## LiZr6Nb3GeAu6 (P1)
ML-DFT-r2SCAN results
modulus of rigidity (G): 49 GPa

## B6LaNb2 (Immm, #71)
ML-DFT (LDA) results
modulus of rigidity (G): 182 GPa